Surrogate-model predictions for known or invented materials.

intermetallic Sc$_{18}$In$_6$Cu$_3$Mo [P6$_3$/mmc, hexagonal] by ML-DFT (r2SCAN) → phonon-limited resistivity at 300 K 170 μΩ cm
MgHfN2 [I41/amd], interstitial H by ML-r2SCAN with HSE06 band edges (remark: further charges may be stable) → transition level above valence band (+1/0) 1.75 eV